rhodium (001) in contact with silicon carbide (110) (zinc blende structure) | ML-r²SCAN+rVV10 (remark: this method failed a lab check) | work of separation: 4.30 J/m²
Pd(111) on TaN-ended TaN(0001) (ε-TaN structure) | ML-r²SCAN+rVV10 (remark: this method failed a lab check) | work of separation: 2.57 J/m²
CuPd (110) in contact with tantalum disilicide (0001) (C40 structure) | ML-r²SCAN+rVV10 (remark: this method failed a lab check) | work of separation: 4.17 J/m²
yttrium (0001) in contact with aluminum phosphate (10−12) (berlinite structure) | ML-r²SCAN+rVV10 (remark: this method failed a lab check) | work of separation: 1.79 J/m²
nickel (111) in contact with nickel disilicide (110) (fluorite structure) | ML-r²SCAN+rVV10 (remark: this method failed a lab check) | work of separation: 4.04 J/m²
nickel (111) in contact with hafnium carbide (110) (rock salt structure) | ML-r²SCAN+rVV10 (remark: this method failed a lab check) | work of separation: 4.59 J/m²
cerium (001) in contact with zirconium monosilicide (111) (FeB structure) | ML-r²SCAN+rVV10 (remark: this method failed a lab check) | work of separation: 2.69 J/m²
iridium (111) in contact with scandium nitride (001) (rock salt structure) | ML-r²SCAN+rVV10 (remark: this method failed a lab check) | work of separation: 2.17 J/m²
Tl(0001) on TiSi(001) (FeB structure) | ML-r²SCAN+rVV10 (remark: this method failed a lab check) | work of separation: 1.27 J/m²
rhodium (001) in contact with tungsten monoboride (112) (α-MoB structure) | ML-r²SCAN+rVV10 (remark: this method failed a lab check) | work of separation: 5.11 J/m²
copper (111) in contact with gallium oxide (01−12) (corundum structure) | ML-r²SCAN+rVV10 (remark: this method failed a lab check) | work of separation: 1.42 J/m²
indium (101) in contact with tin dioxide (101) (rutile structure) | ML-r²SCAN+rVV10 (remark: this method failed a lab check) | work of separation: 1.40 J/m²
zinc (0001) in contact with dinickel silicide (210) (Co2Si structure) | ML-r²SCAN+rVV10 (remark: this method failed a lab check) | work of separation: 2.22 J/m²
Os(0001) on NaCl(001) (rock salt structure) | ML-r²SCAN+rVV10 (remark: this method failed a lab check) | work of separation: 0.45 J/m²
CuZn (110) in contact with tungsten trioxide (001) (monoclinic tungsten trioxide structure) | ML-r²SCAN+rVV10 (remark: this method failed a lab check) | work of separation: 0.74 J/m²
tantalum (110) in contact with Mo-terminated dimolybdenum boride (001) (CuAl2 structure) | ML-r²SCAN+rVV10 (remark: this method failed a lab check) | work of separation: 5.45 J/m²
AgMg(110) on YPO4(100) (zircon structure) | ML-r²SCAN+rVV10 (remark: this method failed a lab check) | work of separation: 0.81 J/m²
Cu(001) on RhSi(001) (FeSi structure) | ML-r²SCAN+rVV10 (remark: this method failed a lab check) | work of separation: 2.98 J/m²
zinc (0001) in contact with sodium fluoride (001) (rock salt structure) | ML-r²SCAN+rVV10 (remark: this method failed a lab check) | work of separation: 0.31 J/m²
nickel monoaluminide (110) in contact with diplatinum silicide (112) (ThH2 structure) | ML-r²SCAN+rVV10 (remark: this method failed a lab check) | work of separation: 3.15 J/m²
Au(001) on GaPO4(01−12) (berlinite structure) | ML-r²SCAN+rVV10 (remark: this method failed a lab check) | work of separation: 0.59 J/m²
palladium (111) in contact with titanium disilicide (111) (C54 structure) | ML-r²SCAN+rVV10 (remark: this method failed a lab check) | work of separation: 4.12 J/m²
osmium (0001) in contact with B-terminated rhenium diboride (0001) (rhenium diboride structure) | ML-r²SCAN+rVV10 (remark: this method failed a lab check) | work of separation: 4.01 J/m²
ruthenium aluminide (110) in contact with magnesium orthosilicate (100) (olivine structure) | ML-r²SCAN+rVV10 (remark: this method failed a lab check) | work of separation: 0.99 J/m²